These calculated values have been blurred a little, so none is exact

Q: What does approximate r²SCAN give for migration of the Zn interstitial in β-Ga2O3 (C2/m) (+2 charge state)?
A: The barrier to migration in the [0 1 0] direction is 0.7 eV.

Task: estimate the approximate r²SCAN result for vacancy-mediated Hf diffusion on the Ge sublattice in rutile GeO2 (P42/mnm) (-4 charge state).
Answer: barrier to migration in the [1 1 0] direction 3.79 eV